About these data: all values are estimated by a machine-learned model of the named method and are neither calculated nor measured. Some random noise has been added.

What does ML-r2SCAN+rVV10 give for the relaxed work of adhesion of Rh(111) on PtSi(011) (MnP type) with an amount of S equivalent to 0.88 ML where the two meet (remark: this method has passed no lab check, and failed one on pairs that react)? 1.13 J m-2.
Note that the ML-hybrid DFT (HSE06) binding energy (positive if they attract) (between neutral defects) for the Vac<sub>W</sub>–Sb<sub>W</sub> center in 2H-tungsten disulfide (P6<sub>3</sub>/mmc) is about 0.61 eV.
Next is a pair made of a Co interstitial defect and a Na interstitial defect in diamond cubic silicon (Fd-3m), where ML-hybrid DFT (HSE06) puts the association energy (isolated defects minus complex) for neutral defects at 1.29 eV.
System: Si containing one H atom in an interstitial position attached to the B4V cluster; functional: ML-hybrid DFT (HSE06); trapping energy (energy released when the neutral cluster binds one more neutral interstitial): about 2.8 eV.
For one Li atom in an interstitial position in the interfacial region of Y3Si5/Ge(110) (remark: an idealized interface), the segregation energy (dopant energy at the best interface site minus that inside the semiconductor) expected from ML-DFT (r2SCAN) is about -0.7 eV.
ML-r2SCAN+rVV10 work of separation (relaxed separated slabs minus the joined interface, per unit area, with the impurity on its preferred side) for YOF(0001) (rhombohedral oxyfluoride type) covered first with S at 1.07 monolayer coverage and then with Pd(001) (remark: this method failed a lab check: a work of adhesion's change between two substrates): 0.3 J m-2.
The value we adopt for the ML-r2SCAN+rVV10 relaxed work of separation of the TiN(001)/Mo2C(111) (ζ-Fe2N type) boundary decorated with a sheet density of 7.5e14 Si atoms per cm² (remark: this method has passed no lab check, and failed one on pairs that react) is 1.5 J m-2.
For the AgMg(110)/MoB2(10-14) (rhombohedral MoB2 type) stack with an amount of B equivalent to 0.17 ML between the layers (remark: this method has passed no lab check, and failed one on pairs that react), we find the ML-r2SCAN+rVV10 interfacial work of separation (both surfaces relaxed, impurity retained by the one that binds it more strongly) to be 2.7 J m-2.
For reference, the ML-hybrid DFT (HSE06) E_bind (neutral pair from neutral constituents, positive means attraction) for Li at an interstitial site paired with Pd at an interstitial site (Li_i–Pd_i) in Si is 1.3 eV.
What does ML-hybrid DFT (HSE06) give for the E_b (neutral pair from neutral constituents, energy cost of separating the pair) of the complex formed by Zr on a lattice site and Zr in an interstitial position in Ge? 2.2 eV.
ML-DFT (r2SCAN) | the Pb/Si(110) interface with Be substituting for Si (remark: an idealized interface) | interface segregation energy (lowest-energy interface site minus semiconductor bulk site) | -1.1 eV
For a system consisting of Hf on Zn's site next to Nb on Zn's site in wurtzite ZnO (P63mc), the ML-hybrid DFT (HSE06) binding energy (neutral defects, energy released on pairing) is -0.3 eV.
The value we adopt for the ML-DFT (r2SCAN) segregation energy (dopant energy at the best interface site minus that inside the semiconductor) of the Mg-on-Si substitution at an interface site in the Ag3Sb (relaxed from COD 1510041)/Si(111) stack (remark: an idealized interface) is about -1.7 eV.
For P on B's site next to Si on As's site in cubic BAs (F-43m), we find the ML-hybrid DFT (HSE06) pairing energy (positive means attraction) for neutral defects to be about 2.6 eV.
The predicted overall binding energy for the Al3PV cluster in diamond cubic Si (Fd-3m) (remark: all defects neutral), using ML-hybrid DFT (HSE06), is 5.1 eV.
The ML-DFT (r2SCAN) functional places the dopant segregation energy (best interface site relative to the semiconductor interior, negative if the interface is preferred) for one Fe atom in an interstitial position at the SiGe(110) face beneath a layer of PtSi (remark: an idealized interface) at about -1.5 eV.
